Formula & Symmetry & Method & Shear modulus [GPa] \\
\hline
cubic MgHfNi4 & F-43m, #216 & ML-r²SCAN & 82 \\
triclinic ordered In0.75Ga0.25Te0.75Se3S0.25P & P-1, #2 & ML-r2SCAN+rVV10 & 10.2 \\
SrZnGa2Al & I-4m2 & ML-r²SCAN & 47.1 \\
monoclinic Y2ZnNi9Ag3Sn & Pm, #6 & ML-r²SCAN & 52 \\
orthorhombic Hg4In2BiSb3 & Cmcm, #63 & ML-r2SCAN+rVV10 & 12.7 \\
rhombohedral strontium hexafluorosilicate & R-3, #148 & ML-r²SCAN & 14.5 \\
trigonal Ca6NiAs2 & P3_121, #152 & ML-r2SCAN+rVV10 & 20.3 \\
monoclinic C8H5MnO3 & P2_1/c, #14 & ML-r2SCAN+rVV10 & 7.2 \\
orthorhombic Mg6ZnSn2 & Immm, #71 & ML-r²SCAN & 23.8 \\
triclinic La10H9AgF3N3O3Te & P-1, #2 & ML-r2SCAN+rVV10 & 31.8 \\
tetragonal Hf3Ti2GeO12 & I4_1/a, #88 & ML-r²SCAN & 71 \\
trigonal Cs14Li7O9F3 & P-3m1, #164 & ML-r²SCAN & 8.9 \\
tetragonal LaMg2Pd2 & I4/mmm, #139 & ML-r²SCAN & 18.7 \\
rhombohedral SrGa2PbO6 & R-3, #148 & ML-r²SCAN & 47.8 \\
tetragonal GaSi2Sb & I-42d, #122 & ML-r2SCAN+rVV10 & 46.7 \\
orthorhombic BaIn2Fe3Pt10 & Pnma, #62 & ML-r²SCAN & 51 \\